A fitted model's guesses for possibly hypothetical materials (not calculations):

We ran ML-r2SCAN+rVV10 with HSE06 band edges on MnPd(001) on B6O(10-11) (remark: this method failed a lab check) and found that its electron injection barrier is 1.3 eV.
We ran ML-r2SCAN and r2SCAN+rVV10 on Al2MoS4 (I-42m) and found that its static k value is 8.
We ran ML-r2SCAN meta-GGA on PdRuIr2Ga4 (R-3m) and found that its estimated band gap Eg is 0.0 eV.
We ran ML-r2SCAN+D3 on Ga₁₆As₂₅S₅₉ glass (remark: a learned potential made the glass) and found that its form. energy is -0.3 eV atom⁻¹.